Pt₂Si(100) contact to MgS(100) by ML-r²SCAN+rVV10 with HSE06 band edges (remark: this method failed a lab check) → n-type barrier height 1.68 eV
Co₂MnSn(100) contact to SrHfO₃(010) by ML-r²SCAN+rVV10 with HSE06 band edges (remark: this method failed a lab check) → n-type barrier height 2.39 eV
Al(111) contact to SnSe(010) (Cmcm) by ML-r²SCAN+rVV10 with HSE06 band edges (remark: this method failed a lab check) → n-type barrier height 0.12 eV
P4/mmm Ba2Nb5O9(001) on P42/mnm TiO2(100) by ML-r²SCAN+rVV10 with HSE06 band edges (remark: this method failed a lab check) → n-type barrier height 0.46 eV
Fm-3m Pt(111) on Fm-3m CaF2(110), fit 2 by ML-r²SCAN+rVV10 with HSE06 band edges (remark: this method failed a lab check) → n-type barrier height 4.97 eV
Pnma NiSi(111) on R-3m Ba3Nb2O8(0001) by ML-r²SCAN+rVV10 with HSE06 band edges (remark: this method failed a lab check) → n-type barrier height 1.66 eV
TiSi₂(010) (Cmcm) contact to cubic CdSe(110) by ML-r²SCAN+rVV10 with HSE06 band edges (remark: this method failed a lab check) → n-type barrier height -0.15 eV
Ni₃Se₂(10-11) contact to SrIn₂P₂(0001) by ML-r²SCAN+rVV10 with HSE06 band edges (remark: this method failed a lab check) → n-type barrier height 0.97 eV